Estimates, from a fitted model

# ML-estimated atomic volume [Å³/atom]; ML-estimated modulus of compression [GPa]; ML-estimated linear thermal expansivity [10⁻⁶/K]
K2ZnSn2Te6 (P4/ncc) is 35.1 16.3 23
Cs2Ca2H2I4Br2O is 32.8 14.6 31
Mo2CoPt6 (Pbam) is 14.58 264 10
Ga2H14Ge4Se5Si2 is 16.82 14.0 19
KCa(BrO2)3 is 17.45 28.2 33
KTi2As3O12 is 13.85 60 9
Zn0.986Te0.755K0.1036Sb0.1554 is 27.6 36.7 16
CsCd4P3 (P4/mmm) is 25.6 32.9 22